# Estimates from a network trained on simulations for materials that may not exist

The (10-1) surface plane of monoclinic Cu2 S3 Sr2 (C2/m) (from the bulk band edges) was studied in ML-HSE06, where its ionisation energy equals 4.48 eV. Within ML-r2SCAN+rVV10, orthorhombic I2 O7 Zr1 (Cmc2<sub>1</sub>) (remark: without LO-TO splitting) is found to have a highest phonon wavenumber at q = 0 (without LO–TO splitting) of 893 cm^-1. Within ML-r2SCAN+rVV10 with HSE06 band edges, monolayer MoSSe (Se side down) on TiC(100) (remark: this method failed a lab check) is found to have a Schottky barrier height for electrons of 0.93 eV. Within ML-r2SCAN, a neutral N vacancy in Sr2TaO3N (Immm) (N-rich) is found to have a formation energy E<sub>f</sub> of 3.25 eV. tetragonal Ni12 Pd1 Pt7 (I-42m) was studied in ML-r2SCAN, where its shear elastic modulus equals 90 GPa. hexagonal As1 Rb1 Zn1 (P6<sub>3</sub>/mmc) was studied in ML-r2SCAN, where its electronic part of the relative permittivity at the r²SCAN level equals 8.3. monoclinic Cl7 Mn1 Ni1 Tl3 (C2/m) was studied in ML-r2SCAN+U+rVV10 (remark: without LO-TO splitting), where its highest phonon wavenumber at q = 0 (without LO–TO splitting) equals 285 cm^-1. Within ML-r2SCAN, the (211) surface plane of cubic Be3 Ni1 (Pm-3n) is found to have a surface energy γ of 2.17 J/m². Within ML-r2SCAN+rVV10, amorphous La58Hf42 oxynitride with 12% N (remark: a learned potential made the glass) is found to have a modulus of elasticity of 97 GPa. Within ML-PBEsol, the (31-1) surface plane of monoclinic Co1 O12 S3 Ti1 (Cc) is found to have a surface energy γ of 0.53 J/m². HfMg4MnZn2Au5 (P4/mmm) was studied in ML-PBEsol, where its electrical resistivity at 300 K equals 17.2 μΩ·cm. Within ML-r2SCAN, the (100) surface plane of orthorhombic Cs1 Hg2 Pb4 (Cmmm) is found to have a ΔE_NH<sub>3</sub>* (r2SCAN) of -0.42 eV. monoclinic La1 O19 Sb7 (Pm) was studied in ML-HSE06, where its formation energy equals -1.53 eV/atom. Within ML-r2SCAN with HSE06 band edges, Pt3In on H-terminated diamond(111) (remark: this method failed a lab check) is found to have a Schottky barrier height for electrons of 4.71 eV. Within ML-r2SCANh, monoclinic Co1 Nb1 Ni2 O6 (P2<sub>1</sub>/c) (remark: without LO-TO splitting) is found to have a highest phonon wavenumber at q = 0 (without LO–TO splitting) of 789 cm^-1. rhombohedral Hg3 Pt2 (R-3c) was studied in ML-r2SCAN, where its formation energy equals -0.02 eV/atom. YNi2Au3 (P6/mmm) was studied in ML-r2SCAN, where its shear elastic modulus equals 52 GPa. Within ML-r2SCAN, monoclinic O6 Os1 Ra3 (Pm) is found to have a formation energy of -2.25 eV/atom. the junction between GaAs and AlAsSb (25% Sb), strained to InP (001) was studied in ML-HSE06 + spin-orbit coupling (remark: this method failed a lab check), where its valence band offset ΔE<sub>v</sub> (positive if lower in the second layer) equals 0.36 eV. Within ML-r2SCAN+U, Li4PbMnS6 (C2) is found to have a K<sub>0</sub> of 46.6 GPa. Within ML-r2SCAN+rVV10 with HSE06 band edges, monolayer h-BN on Ti3C2Cl2 (remark: this method failed a lab check) is found to have a Schottky barrier height for electrons of 3.57 eV. Within ML-r2SCAN, amorphous Ni29Al30Ba24Y17 oxide (remark: a learned potential made the glass) is found to have a low-frequency dielectric constant of 12.8. Within ML-r2SCAN, tetragonal lanthanum yttrium sulfide (P-4m2) (temperature: 300) is found to have an isotope-pure κ<sub>ph</sub> at room temperature, averaged over directions (BTE, r2SCAN) of 3.08 W/m·K. A neutral Se vacancy in Y3AgSiSe7 (P63) (Se-rich) was studied in ML-r2SCANh, where its formation energy E<sub>f</sub> equals 2.46 eV. Within ML-PBEsol, rhombohedral Al3 Hf3 In2 Rh4 Ru4 (R3m) is found to have a shear elastic modulus of 101 GPa. Within ML-r2SCAN, triclinic Ca2 Cu1 F8 Sr1 (P-1) (at 300 K) is found to have an isotope-pure lattice thermal conductivity (LTC) of 2.10 W/m·K. Within ML-r2SCAN, a dilute Ir impurity in fcc copper is found to have a heat of solution ΔH<sub>sol</sub> from the pure element of 0.34 eV. Within ML-r2SCAN+rVV10, orthorhombic Pt2 Rb1 S2 Se1 (Pca2<sub>1</sub>) (at 300 K) is found to have an isotope-pure lattice thermal conductivity (LTC) of 1.67 W/m·K. Within ML-r2SCAN+rVV10, orthorhombic TaVO<sub>5</sub> (100) on a hexagonal ZnO (0001)A substrate (remark: this method failed a lab check) is found to have a work of separation per unit area of 1.42 J/m². Within ML-r2SCAN, triclinic Al3 H1 Na4 O14 Si3 V1 (P1) (at 300 K) is found to have an isotope-pure lattice thermal conductivity (LTC) of 3.7 W/m·K. C on Se's site in RbAgSe4 (P212121) was studied in ML-HSE06 (remark: further charges may be stable), where its acceptor ionization energy (0/1-) equals 1.58 eV. amorphous Nb84Ta16 oxide was studied in ML-r2SCAN+rVV10 (remark: a learned potential made the glass), where its material density equals 4.59 g/cc.